Estimated by a model fitted to DFT

surrogate r2SCAN+rVV10 predicts that a film of LuPd (110) on LaRh (010) has a work of separation of 1.8 J/m².

surrogate r2SCAN+rVV10 predicts that a film of RuAl2 (001) on SrCaSi (001) has a work of separation of 1.9 J/m².

surrogate r2SCAN+rVV10 predicts that C2/c Ta6S(001) on Pnnm FeAs2(010) (remark: this method failed a lab check: work of separation) has a work of separation of 3.2 J/m².

surrogate r2SCAN+rVV10 gives a film of Cu (100) on ThNi2 (10-10) a work of separation of 3.8 J/m².

surrogate r2SCAN+rVV10 predicts that a film of Ag2F (10-10) on Ca4As2O (001) (remark: this method failed a lab check: work of separation) has a work of separation of 1.9 J/m².

surrogate r2SCAN+rVV10 predicts that Pna21 MgGeN2(100) on Pnna BiTaO4(110) has a work of separation of 1.8 J/m².

surrogate r2SCAN+rVV10 predicts that a film of NdPt2 (110) on bcc W (110) has a work of separation of 4.2 J/m².

surrogate r2SCAN+rVV10 predicts that a film of Ta2AlC (0001) on SrAgP (10-10) (remark: this method failed a lab check: work of separation) has a work of separation of 2.5 J/m².

surrogate r2SCAN+rVV10 predicts that Pnma NiSi(111) on Fm-3m HoTe(100) has a work of separation of 2 J/m².

surrogate r2SCAN+rVV10 gives Pm-3m MgAu(111) on F-43m SiGe(110) (remark: this method failed a lab check: work of separation) a work of separation of 1.9 J/m².

surrogate r2SCAN+rVV10 predicts that a film of Ba2ZrO4 (001) on BaF2 (110) has a work of separation of 0.9 J/m².

surrogate r2SCAN+rVV10 predicts that a film of HgPo (110) on Rh2S3 (100) (remark: this method failed a lab check: work of separation) has a work of separation of 1.1 J/m².